Surrogate-model predictions

| formula | symmetry | case | functional | remark | result |
|---|---|---|---|---|---|
| HfO2 | Pca21 | Zr on Hf's site next to interstitial Cr | ML-estimated HSE06 | - | binding energy of the complex (EF = Ev + Eg/2, energy cost of separating the pair) 0.06 eV |
| 4H-SiC | - | F–Sb defect pair (F(Si)–Sb(Si)) | ML-HSE06 | - | binding energy of the complex ((F(Si)–Sb(Si))^{+1} from F(Si)^{0} + Sb(Si)^{+1}, energy cost of separating the pair) 0.89 eV |
| α-Al2O3 | R-3c, rhombohedral | Be–N defect pair (Be(Al)–N(i)) | surrogate HSE06 | shallow levels aren't counted | E(+1/0) - E_VBM 2.26 eV |